Estimates, from a fitted model

# ML-estimated thermal conductivity κ [W/(cm K)]; ML-estimated Debye temperature [K]
PPdY: 0.0308 320
Cs2Bi7.6Sb0.4Se13: 0.00453 150
FeIO: 0.0435 210
As3F18In: 0.0145 200
Ge5Rb2: 0.0110 200
P2Se5Te2Ti: 0.0105 160
CuOSbSe: 0.0116 270
Mg2Ge0.3Si0.7: 0.0399 540
Ca0.0592Ba2.8988Mn0.003Fe0.099Al1.94Si3O12: 0.0300 470
As3RbSe5: 0.0083 160
EuSe3: 0.0249 190
Co4Sb12Sm: 0.0351 300
RbI0.7Cl0.3: 0.0155 120
PdS6V2: 0.126 290
As4Ge3: 0.051 280
AlFO9Si2Sr2Ti: 0.0168 540
As4Hf3: 0.0379 290
F2Ge2O9Si4: 0.0286 410
BEuS3: 0.0231 270
Sm8O: 0.066 180
Bi3S3As: 0.0064 170
Mn3Si2Se6: 0.0307 200
Li2PdSe: 0.214 270
AgS2Sc: 0.0137 260
AgAl0.97Zn0.03S2: 0.0092 280
BaI5Sb: 0.00347 110
BiBr1.2Cl1.8: 0.00487 130
Nb6ZrBi2: 0.107 270
GePd2S6: 0.141 220
Co12Li2Sb7: 0.079 340
Ag2S3Si: 0.00274 220
AuP2: 0.0269 280